## AgPt2PdMg4 in P2/m, no. 10
ML-r²SCAN results
Im ε_inter at ħω = 2 eV: 9

## SbRu2Ir in P4/mmm, no. 123
ML-r²SCAN results
volume-normalized absorption cross section of a small nanosphere in water (700–1350 nm): 3.2 μm²/μm³

## NZP-type RbZr2P3O12
ML-r²SCAN shifted to the HSE06 gap results
Abbe no.: 49

## PtRu2W2C5 in Imm2, no. 44
ML-r²SCAN results
stiffness coefficient c44: 194 GPa

## Ca2PoI2 in P-3m1, no. 164
ML-r²SCAN + spin-orbit coupling results
k-linear conduction-band spin-splitting coefficient: 0.000 eV Å

## In3Ga2Cu3GeAu9 in Immm, no. 71
ML-r²SCAN results
minimum unscreened plasma energy over polarizations: 5.3 eV

## Cu2PtAs4 in R-3m, no. 166
ML-r²SCAN results
hyperbolic bandwidth: 0.00 eV

## CuIrBa6 in R-3, no. 148
ML-r²SCAN results
volume-normalized absorption cross section of a small nanosphere in water (400–700 nm): 36 μm²/μm³